crystal  functional  specific interface energy γ_i [J/m2]
Ti2Pd on Si(110)  ML-r²SCAN  0.0
CaSn3/CdSe(0001) Schottky contact  ML-r²SCAN  -1.0
NbGa3/α-Ga2O3(11-20) Schottky contact  ML-r²SCAN  0.9
TiAl2/3C-SiC(110) Schottky contact  ML-r²SCAN  2.2
Gd5Si3/GaAs(100) Schottky contact  ML-r²SCAN  -1.2
Ni/Si(111) Schottky contact, with S segregation  ML-r²SCAN  -1.3
CaAg/SiGe(100) Schottky contact  ML-r²SCAN  -0.3
Ni2In/InAs(110) Schottky contact  ML-r²SCAN  0.4
ScPd3/diamond(110) Schottky contact  ML-r²SCAN  4.3
Yb3Si5/3C-SiC(100) Schottky contact  ML-r²SCAN  2.0
ZrNi3/diamond(100) Schottky contact  ML-r²SCAN  3.6
MoN/c-BN(001) Schottky contact  ML-r²SCAN  -0.9